ML-r²SCAN+rVV10 predicts that Pnma SrIn2O4(001) on I-42d CuInSe2(110) (remark: this method failed a lab check) has a work of separation of 0.83 J/m².